Predictions of a model fitted to DFT for known or invented materials (not simulated directly)

| compound | space group | case | theory | remark | result |
|---|---|---|---|---|---|
| In2B3 | P21/c | (21-1) surface | ML-RPBE | - | energy of adsorption of CH$_3$ (GGA-RPBE) 0.5 eV |
| MgRe2O5 | R-3 | - | ML-r2SCAN+U and HSE06 | - | static dielectric constant κ 12 |
| Li4SiBi12 | Im-3 | (110) surface | an ML model of the study of adsorption in HSE06 (starting from r2SCAN+rVV10's structures) | - | HSE06-calculated sulfur adsorption energy ΔE_S -0.7 eV |
| RuZn$_3$ on top of Si(110) | - | - | ML-r2SCAN with HSE06 band edges | this method failed a lab check | Schottky barrier height for electrons 0.5 eV |
| Zn dissolved in Ni at 500 K | - | - | ML-r²SCAN | - | free energy of solute segregation to grain boundaries -0.2 eV |
| V$_2$Zr$_2$O$_9$ | Cmcm, orthorhombic | - | ML-r²SCAN | - | electronic contribution to the dielectric constant from r2SCAN 4.2 |
| Ba2BeN2 | P21/c | - | ML-r²SCAN | - | estimated energy gap 1.5 eV |
| Ni$_2$SrAs$_2$ | P4/nmm, tetragonal | - | ML-r²SCAN | - | shear modulus G 46 GPa |